Predictions of a model fitted to DFT for known or invented materials (not simulated directly):

| Formula | Symmetry | System | Theory | Remark | Result |
|---|---|---|---|---|---|
| Zn2SnO4(001) [spinel (100)]/InP(100) | - | - | ML-r2SCAN+rVV10 with HSE06 band edges | - | valence offset (film less substrate) -1.79 eV |
| KScP2Te6 | P2_1 | - | ML-r²SCAN | - | electron effective mass 1.29 electron masses |
| ScN(001) (rock salt type) with a Bi(0001) overlayer | - | - | ML-r2SCAN+rVV10 with HSE06 band edges | - | electron barrier 0.31 eV |
| (112) Hf2Pd3 surface | I4/mmm | - | ML-r2SCAN+rVV10 | - | work function 3.93 eV |
| CaPdP6 | C2/m | - | ML-HSE | - | estimated band gap 0.00 eV |
| potassium lutetium double phosphate (K3Lu(PO4)2) | P-3 | - | ML-B3LYP | without LO-TO splitting | highest zone-center phonon 1157 cm⁻¹ |
| (001) GaCu4Ag6Pt surface | I4/m | - | ML-RPBE | - | adsorption energy of H by RPBE 0.08 eV |
| glassy Si–Ti–B–O (23.4 at.% Si, 6.8 at.% Ti, 3.7 at.% B and 66 at.% O) | - | - | ML-r²SCAN | a learned potential made the glass | static dielectric constant 5.07 |
| Pt2AlSn | Fm-3m | Al and Sn on each other's sites, charge: 0 | ML-r²SCAN | - | energy to exchange two nearby atoms 0.04 eV |
| AlB2-type YSi2(10-10)/BaPdS2(010) interface | - | - | ML-r2SCAN+rVV10 with HSE06 band edges | this method failed a lab check | electron barrier 0.13 eV |
| Ba2LaIrO6 | C2/m | - | ML-r²SCAN | - | formation energy -2.54 eV per atom |
| glassy In–Sn–La–O (17 at.% In, 11 at.% Sn, 9.8 at.% La and 62.2 at.% O) | - | - | ML-r2SCAN+rVV10 | a learned potential made the glass | density 6.58 g/cm³ |
| Si2N2O(110) deposited on cubic SrZrO3(100) | - | - | ML-r2SCAN+rVV10 | this method failed a lab check | work of separation 2.56 J/m² |
| amorphous Ta45Al29Hf26 oxide | - | - | ML-r2SCAN+rVV10 | a learned potential made the glass | Young's modulus 117 GPa |
| CrCo2Pt2 | Amm2 | - | ML-r²SCAN | - | estimated band gap 0.00 eV |
| Cu3Mo/Al2O3 interface, with 2 interfacial O atoms per nm² | - | - | ML-r²SCAN | a learned potential made the glass; this method failed a lab check | effective work function 4.55 eV |
| interface of MgS0.75Se0.125Te0.125 with Cd0.1875Mg0.8125S0.5625Se0.4375, coherently strained to (001)-oriented InP | - | - | ML-HSE06 + spin-orbit coupling | this method failed a lab check | hole barrier from the first layer into the second 0.35 eV |
| amorphous Ge19Si22Se34Te25 | - | - | ML-r2SCAN+D3 | a learned potential made the glass | estimated gap without tail states 1.52 eV |
| interface of PbTiO3 with PbHfxTi1−xO3 (x = 0.5), coherently strained to (001)-oriented LaInO3 | - | - | an ML model of a dielectric-dependent hybrid + spin-orbit coupling | this method failed a lab check | hole barrier from the first layer into the second 0.16 eV |
| La7HfIr16Al8 | Fm-3m | - | ML-r2SCAN, quasi-harmonic to first order | - | mean linear thermal expansion at 300 K by r2SCAN 8.5 10⁻⁶/K |
| SmScFe2Co2Sb2 | Imm2 | - | ML-r²SCAN | - | shear modulus 52 GPa |
| HgBa4 | R-3m | - | ML-r2SCAN+rVV10 | - | shear modulus 6.3 GPa |
| amorphous Ge37Si14Se29Te20 | - | - | ML-r2SCAN+D3 | a learned potential made the glass | estimated gap without tail states 1.30 eV |
| LaZr on amorphous ZrO2 | - | - | ML-r²SCAN | a learned potential made the glass; this method failed a lab check | effective work function 3.59 eV |